# Output of a DFT surrogate for materials that may not exist

orthorhombic AlRbS₂(010) slab [Pna2₁, no. 33] by ML-r2SCAN meta-GGA -> VBM depth below vacuum 4.83 eV
tetragonal Ca₂NiPt₄Si₃ [P4̄m2, no. 115] by ML-r2SCAN meta-GGA -> ωp 3.80 eV
α-B₃NdO₆ by ML-HSE06 hybrid DFT -> static dielectric constant ε0 8.5
Al alloyed with Cl (T = 600 K) by ML-r2SCAN meta-GGA -> free energy change per solute atom on segregation from the bulk to grain boundaries -1.41 eV
Pt (100) [Fm3̄m]/La₂Si₂O₇ (011) [P2₁/c] by ML-r2SCAN+rVV10 with HSE06 band edges (remark: this method failed a lab check) -> Schottky barrier height for electrons 4.42 eV
monoclinic Li₂O₇Sb₄ [C2/c, no. 15] by ML-r2SCAN meta-GGA -> electronic dielectric constant 4.09
Ag3GaTe3 [R3c], (11-20) surface by an ML model of the study of adsorption in HSE06 (starting from r2SCAN+rVV10's structures) -> DFT-HSE06 adsorption energy of atomic sulfur 0.43 eV
AgTaO3/LaAl0.5Lu0.5O3 on Ba0.5Pb0.5SnO3(001) by an ML model of a dielectric-dependent hybrid with spin–orbit coupling (remark: this method failed a lab check) -> band offset CBM(LaAl₀.₅Lu₀.₅O₃) − CBM(AgTaO₃) 2.83 eV